In place of calculations or measurements, all entries below give a machine-learned model's estimate of what the named method would yield. Some random noise has been added.

Method: ML-HSE06; property: binding energy (positive if they attract) (between neutral defects); structure: a defect pair of substitutional Cr and an interstitial Sc atom (Cr_Si–Sc_i) in Si; value: about 2.22 eV.
The table lists the ML-HSE06 binding energy of the complex for neutral pair from neutral constituents (energy released on pairing) for a complex of a substitutional C impurity at the Ga site and a Ni interstitial in GaN as 4.0 eV.
If you need the E_b (isolated defects minus complex) for neutral defects for a nearest-neighbor Te_Si–Pd_Si pair in Si, ML-HSE06 gives 2.8 eV.
Here the Eb (energy released on pairing) for neutral pair from neutral constituents for Feᵢ–v_Be in wurtzite beryllium oxide is given by ML-HSE06 as about 10.96 eV.
For the relaxed separation work (lower of the values for leaving the impurity on the film or on the substrate) for an interface holding Cl at 1.88 monolayer coverage between Sb(0001) and baddeleyite-structured HfO2(-111) (remark: not checked against measurements), the ML-r2SCAN value is 0.0 J m⁻².
When Br on Ge's site next to interstitial Co in diamond-cubic Ge (Fd-3m) is treated with ML-HSE06, the pair binding energy (positive if bound) for neutral defects is 1.9 eV.
With the ML-r2SCAN functional, the segregation energy per atom (most stable interface position minus a position inside the semiconductor) for one Pt atom in an interstitial position at the interface of Sb on Si(110) (remark: an idealized interface) works out to -0.6 eV.
For a Sr-on-Zn substitution complexed with a F-on-O substitution in wurtzite ZnO, we find the ML-HSE06 E_bind for neutral defects (positive = bound) to be about 1.1 eV.
Going by ML-r2SCAN+rVV10, the relaxed work of adhesion for an interface holding B at 1 monolayer coverage between Au(111) and WB(112) (remark: this method has passed no lab check, and failed one on pairs that react) should be about 1.7 J m⁻².
Modelling C on the Ge sublattice at the interface of Ge(100) with an overlayer of amorphous Sc0.9Si0.1O1.55 (remark: an idealized interface; a learned potential made the glass) with ML-r2SCAN, one finds that the interface segregation energy is -0.38 eV.
Result for diamond cubic Si (Fd-3m, No. 227) containing an interstitial Zr atom attached to a vacant site bordered by three Ga in substitutional positions (remark: all defects neutral), ML-HSE06 level, stepwise interstitial binding energy: about 2.0 eV.
For the S-Ba pair (S_Si–Ba_Si) in zinc-blende SiGe (F-43m, No. 216, long-range-ordered alloy), the ML-HSE06 binding energy (positive if they attract) (between neutral defects) is 1.4 eV.
